Estimates, from a fitted model

ML-estimated Debye temperature [K]
Co2Ba4AsN3 = 221
cubic GaMg3Sr2 (Fd-3m) = 261
TiScMg2 = 396
V0.71Ta0.29 = 297
AgCoSiV = 307
K8SiS6 (Pna21) = 233
RbAgPt2 = 171
Au2GaTb = 175